Estimated by a model fitted to DFT

According to ML-estimated HSE06, the 1NN complex of a single Na atom replacing Si with Ga on the Si sublattice in 4H-SiC (P63mc) has a binding energy (positive if they attract) (Ga_Si(-1) + Na_Si(-3) → Ga_Si–Na_Si(-4)) of -1.45 eV.
According to ML-estimated HSE06, Sn substituting for Hf next to Ti on the Hf site in polar orthorhombic HfO2 (Pca21) has a binding energy (positive if they attract) (Sn_Hf(0) + Ti_Hf(0) → Sn_Hf–Ti_Hf(0)) of 0.11 eV.
According to surrogate HSE06, one Ag atom in place of a host Al atom as a nearest neighbour of one Mn atom in place of a host Al atom in α-Al2O3 (R-3c) has a neutral complex dissociation energy of 1.98 eV.
According to surrogate HSE06, the Cr_i defect in the first coordination shell of the H-on-Si substitution in silicon has a binding energy (positive if they attract) (Fermi level at the valence band's top) of 1.41 eV.
At the ML-estimated HSE06 level, the Ag_Ga substitutional defect with F on the N sublattice as its nearest neighbour in wurtzite GaN (P63mc) shows a pair binding energy at total charge +1 of 1.93 eV.
At the ML-predicted HSE06 level, one Se atom in place of a host O atom and one Al atom in place of a host Hf atom side by side in HfZrO4 (Pc) (an ordered alloy) (remark: shallow levels aren't counted) shows a +7/+5 ionization level above the VBM of 0.58 eV.